# Predictions of a model fitted to DFT for known or invented materials (not calculations)

MgGaOP (Pca21, No. 29) by ML-r²SCAN → me* 0.276 m_0
Ba2LaO3 (Immm, No. 71) by ML-r²SCAN (remark: without LO-TO splitting) → highest optical phonon frequency at Γ 341 cm⁻¹
monolayer TiS3 on a Cu(110) electrode by ML-r2SCAN+rVV10 with HSE06 band edges (remark: this method failed a lab check) → electron barrier height 0.20 eV
AlH2SBr3 (Pmn21, No. 31) by ML-r2SCAN+rVV10 → predicted band-gap energy 4.81 eV
a-Sn-In-Si-Ga-O (cation ratio Sn:In:Si:Ga = 38:37:18:7) by ML-r2SCAN with HSE06's shift (remark: a learned potential made the glass; this method failed a lab check) → predicted optical band gap (Tauc) 2.68 eV
RbTbSe2 (R-3m, No. 166) by ML-r2SCAN+rVV10 (remark: without LO-TO splitting) → highest optical phonon frequency at Γ 181 cm⁻¹
Sc2HfTaAl4 (R-3m, No. 166), (01-12)-oriented surface by ML-r²SCAN → surface energy 1.73 J/m2
GaN channel with an a-Sm0.7Fe0.3O1.5 dielectric by ML-r2SCAN with hybrid band edges (remark: a learned potential made the glass; this method failed a lab check; 4f levels left out) → conduction band offset (Sm0.7Fe0.3O1.5 relative to GaN) 1.35 eV
Mo (Im-3m), dilute Sb solute by ML-r²SCAN → impurity solution energy relative to its pure element 0.73 eV
monolayer TiS3 on Co(10-10) by ML-r2SCAN+rVV10 → energy per unit area to separate the interface into unrelaxed slabs 3.09 J/m2
Mg4Pd5Sn4 (R3m, No. 160) by ML-r²SCAN → intraband plasma frequency 5.99 eV
Zn2WO4 (C2/c, No. 15), substitutional Cl on the O site by ML-HSE (remark: further charges may be stable) → charge-state transition level (+/0) referenced to the VBM 0.73 eV
Sr13Ni2 (P-1, No. 2), (132)-oriented surface by ML-r²SCAN → WF 2.61 eV
AgTa4Mn5 (P4/mmm) by ML-r²SCAN → modulus of rigidity 76 GPa
Ta2MnP2 (Cmmm, No. 65) by ML-r²SCAN → predicted band-gap energy 0.00 eV
ordered Mg0.25Zn0.75O (Cm, No. 8), interstitial Zn by ML-r2SCAN with HSE06 band edges (remark: further charges may be stable) → charge-state transition level (+/0) referenced to the VBM 3.03 eV
Rb2Li2B2O5 (Cmcm, No. 63) by ML-r²SCAN → static dielectric constant 6.7
FeZn13/GaN(10-10) by ML-r2SCAN with HSE06 band edges (remark: this method failed a lab check) → electron barrier height 1.22 eV
Sc2Hf3Ir4 (P-3m1, No. 164) by ML-r²SCAN → predicted band-gap energy 0.00 eV
V (P63/mmc), dilute Ir solute by ML-r²SCAN → impurity solution energy relative to its pure element -1.93 eV
monolayer WSSe (Se side down) on a Rh(111) electrode by ML-r2SCAN+rVV10 with HSE06 band edges (remark: this method failed a lab check) → electron barrier height 1.14 eV
β-(Al0.375Ga0.625)2O3/β-(Al0.625Ga0.375)2O3 heterostructure on β-Ga2O3(−201) by an ML model of a dielectric-dependent hybrid with spin–orbit coupling (remark: this method failed a lab check) → Ev(β-Al0.75Ga1.25O3) - Ev(β-Al1.25Ga0.75O3) 0.16 eV
monolayer SnSe on a TiC(100) electrode by ML-r2SCAN+rVV10 → energy per unit area to separate the interface into unrelaxed slabs 0.75 J/m2
ScSnMoO6 (P42nm, No. 102) by ML-r2SCAN+U → hole eff. mass 7.3 m_0
ordered Rb2LiSr0.5Ca0.5Cl5 (Cmc21, No. 36) by ML-r2SCAN+rVV10 → formation energy from the elements -2.45 eV per atom
Al2Ga3Te8Pt5O12 (I41md, No. 109) by ML-r2SCAN+rVV10 → compression modulus 99 GPa
ordered Ba0.875Sr0.125SnO3 (I4mm, No. 107), Ba vacancy (V(Ba)) diffusion, ion charge: 2, path: the easiest by ML-r2SCAN on a learned potential's paths → activation barrier for hopping 4.29 eV
Zr3Co4Al8 (Fm-3m, No. 225) by ML-r²SCAN → intraband plasma frequency 1.93 eV
LaPaNi2Si2 (P-3m1, No. 164) by ML-r²SCAN → intraband plasma frequency 2.89 eV
SnGaS (P21/m, No. 11) by ML-r2SCAN+rVV10 → formation energy from the elements -0.43 eV per atom
Rh2AlB2 (Cmmm) by ML-r²SCAN → modulus of rigidity 73 GPa
Mg2FeTi3N6 (P21/m, No. 11), (001)-oriented surface by ML-r²SCAN → WF 3.58 eV